CuTc2O8 [P3c1] by ML-r2SCAN+rVV10 shifted to the HSE06 gap → maximum theoretical PV efficiency for a 0.5-micrometer-thick absorber (direct absorption only) 2 %
sodium thallium manganese bromide (NaTlMnBr₄) [P2₁/m] by ML-r2SCAN+rVV10 shifted to the HSE06 gap → maximum theoretical PV efficiency for a 0.5-micrometer-thick absorber (direct absorption only) 0 %
SrNaScSeO₂ [R3] by ML-r2SCAN shifted to the HSE06 gap → maximum theoretical PV efficiency for a 0.5-micrometer-thick absorber (direct absorption only) 0 %
nickel lutetium copper oxide (NiLu₂CuO₅) [Pnma] by ML-r2SCAN shifted to the HSE06 gap → maximum theoretical PV efficiency for a 0.5-micrometer-thick absorber (direct absorption only) 2 %
Cs₃RbTh₃ZrF₂₀ [P-1] by ML-r2SCAN shifted to the HSE06 gap → maximum theoretical PV efficiency for a 0.5-micrometer-thick absorber (direct absorption only) 0 %
CsUI6 [C2/m] by ML-r2SCAN+rVV10 shifted to the HSE06 gap → maximum theoretical PV efficiency for a 0.5-micrometer-thick absorber (direct absorption only) 27 %
KSnP [P63mc] by ML-r2SCAN+rVV10 shifted to the HSE06 gap → maximum theoretical PV efficiency for a 0.5-micrometer-thick absorber (direct absorption only) 20 %
potassium gallium chloride (K₃GaCl₄) [Cmmm] by ML-r2SCAN+rVV10 shifted to the HSE06 gap → maximum theoretical PV efficiency for a 0.5-micrometer-thick absorber (direct absorption only) 0 %
strontium bismuth selenide (SrBi₂Se₄) [Cmcm] by ML-r2SCAN+rVV10 shifted to the HSE06 gap → maximum theoretical PV efficiency for a 0.5-micrometer-thick absorber (direct absorption only) 25 %
C₁₂H₇LaN₂O₇ [P4/mmm] by ML-r2SCAN+rVV10 shifted to the HSE06 gap → maximum theoretical PV efficiency for a 0.5-micrometer-thick absorber (direct absorption only) 1 %
SrSe₄Br₆ [P-1] by ML-r2SCAN+rVV10 shifted to the HSE06 gap → maximum theoretical PV efficiency for a 0.5-micrometer-thick absorber (direct absorption only) 14 %
potassium calcium thallium bromide (KCaTlBr₆) [P-31c] by ML-r2SCAN+rVV10 shifted to the HSE06 gap → maximum theoretical PV efficiency for a 0.5-micrometer-thick absorber (direct absorption only) 5 %